Fe$_{4}$GaK$_{3}$O$_{9}$ [#11] by ML-DFT-r2SCAN => ε(0) 12.2
Sr$_{2}$CoO$_{6}$H$_{6}$ [#14] by ML-r2SCAN+U and HSE06 => ε(0) 12.1
AlPSe$_{2}$S$_{2}$ [#5] by ML-r2SCAN+rVV10 and PBEsol+U => ε(0) 7.6
In$_{2}$K$_{4}$S$_{5}$ [#2] by ML-r2SCAN and r2SCAN+rVV10 => ε(0) 8.5
CrHg$_{2}$MgN$_{4}$ [#1] by ML-DFT-r2SCAN => ε(0) 20.2
Si3SnSe28 [Cm] by ML-r2SCAN+rVV10 and HSE06 => ε(0) 8.8
Sn$_{2}$PoS$_{6}$ [#162] by ML-r2SCAN and r2SCAN+rVV10 => ε(0) 25.0
NaAcS$_{2}$O$_{8}$ [#2] by ML-DFT-r2SCAN => ε(0) 9.1
Y$_{2}$Ge$_{2}$O$_{7}$ [#14] by ML-DFT-r2SCAN => ε(0) 10.1
Cd$_{3}$Sc$_{8}$Tb$_{6}$S$_{24}$ [#156] by ML-DFT-r2SCAN => ε(0) 15.8
Ca$_{4}$LaO$_{10}$B$_{3}$ [#8] by ML-DFT-r2SCAN => ε(0) 11.5
Cs$_{2}$AsH [#63] by ML-r2SCAN and r2SCAN+rVV10 => ε(0) 8.9